Rough figures, taken from calculations and perturbed at random

{"compound": "monoclinic HfO2", "space_group": "P2_1/c, monoclinic", "system": "La–Ca defect pair (La_Hf–Ca_Hf)", "method": "approximate HSE", "remark": "the host may rearrange around Ca_Hf–La_Hf(-1); the host may rearrange around Ca_Hf(0)", "binding energy (positive if they attract) (Ca_Hf(0) + La_Hf(-1) → Ca_Hf–La_Hf(-1)) [eV]": 0.8}